amorphous La67N33 at 2.565 g/cm³ was studied in ML-r²SCAN with HSE06's shift (remark: a learned potential made the glass; this method failed a lab check), where its refractive index (633 nm) equals 2.499.
Ga–Bi–Te–O glass (18.2 at.% Ga, 13.9 at.% Bi, 6.6 at.% Te and 61.3 at.% O) was studied in ML-r²SCAN with HSE06's shift (remark: a learned potential made the glass; this method failed a lab check), where its refractive index (633 nm) equals 2.129.
amorphous Nb42N23H30C5 at 2.278 g/cm³ was studied in ML-r²SCAN with HSE06's shift (remark: a learned potential made the glass; this method failed a lab check), where its refractive index (633 nm) equals 2.67.
amorphous Zr88Ba12 oxynitride with 27% N was studied in ML-r²SCAN with HSE06's shift (remark: a learned potential made the glass; this method failed a lab check), where its refractive index (633 nm) equals 2.347.
amorphous Ba38Nb33Ti23Si6 oxide was studied in ML-r²SCAN with HSE06's shift (remark: a learned potential made the glass; this method failed a lab check), where its refractive index (633 nm) equals 1.964.
In–Ca–O glass (33.3 at.% In, 8.3 at.% Ca and 58.3 at.% O) was studied in ML-r²SCAN with HSE06's shift (remark: a learned potential made the glass; this method failed a lab check), where its refractive index (633 nm) equals 2.084.
La–In–Ti–O glass (29.7 at.% La, 7.9 at.% In, 2 at.% Ti and 60.4 at.% O) was studied in ML-r²SCAN with HSE06's shift (remark: a learned potential made the glass; this method failed a lab check), where its refractive index (633 nm) equals 2.086.
amorphous Hf50Te27Zr23 oxide was studied in ML-r²SCAN with HSE06's shift (remark: a learned potential made the glass; this method failed a lab check), where its refractive index (633 nm) equals 2.108.
SiN:H glass (36 at.% Si, 42 at.% N and 22 at.% H, 2.098 g/cc) was studied in ML-r²SCAN with HSE06's shift (remark: a learned potential made the glass; this method failed a lab check), where its refractive index (633 nm) equals 1.886.
amorphous Ta65Ti29Zr6 oxide was studied in ML-r²SCAN with HSE06's shift (remark: a learned potential made the glass; this method failed a lab check), where its refractive index (633 nm) equals 2.190.
Within ML-r²SCAN with HSE06's shift, amorphous Hf47Ti27Zn26 oxide (remark: a learned potential made the glass; this method failed a lab check) is found to have a refractive index (633 nm) of 2.155.
Within ML-r²SCAN with HSE06's shift, amorphous Nb60Ge30Li6Ga4 oxide (remark: a learned potential made the glass; this method failed a lab check) is found to have a refractive index (633 nm) of 1.968.
Within ML-r²SCAN with HSE06's shift, Al–Ti–Hf–O glass (15.1 at.% Al, 11.5 at.% Ti, 9.3 at.% Hf and 64.2 at.% O) (remark: a learned potential made the glass; this method failed a lab check) is found to have a refractive index (633 nm) of 2.042.
B–Hf–O glass (25.6 at.% B, 12 at.% Hf and 62.4 at.% O) was studied in ML-r²SCAN with HSE06's shift (remark: a learned potential made the glass; this method failed a lab check), where its refractive index (633 nm) equals 1.718.
amorphous Ni58Si37Ta5 oxide was studied in ML-r²SCAN with HSE06's shift (remark: a learned potential made the glass; this method failed a lab check), where its refractive index (633 nm) equals 1.770.
Al–Zr–Nb–O glass (29.8 at.% Al, 4.5 at.% Zr, 3.4 at.% Nb and 62.3 at.% O) was studied in ML-r²SCAN with HSE06's shift (remark: a learned potential made the glass; this method failed a lab check), where its refractive index (633 nm) equals 1.829.